ML-hybrid DFT (HSE06) predicts that Ac on the Ra site in Ra<sub>6</sub>TmAcB<sub>6</sub>O<sub>18</sub> (R-3) (remark: further charges may be stable; 4f levels left out) has an E(0/-) - E<sub>VBM</sub> of 5.49 eV.
ML-DD-RSH-CAM predicts that As on the In site in Al<sub>2</sub>InAs<sub>3</sub> (Cc) (remark: further charges may be stable) has an E(0/-) - E<sub>VBM</sub> of 2.10 eV.
ML-r²SCAN with HSE06 band edges predicts that vanadium incorporated on the Sn sublattice in SnAlF<sub>5</sub> (Immm) (remark: further charges may be stable) has an E(0/-) - E<sub>VBM</sub> of 4.38 eV.
ML-r²SCAN with HSE06 band edges gives an O vacancy in Ni<sub>4</sub>Co<sub>2</sub>Ca<sub>9</sub>O<sub>14</sub> (C2/m) (remark: further charges may be stable) an E(0/-) - E<sub>VBM</sub> of 2.36 eV.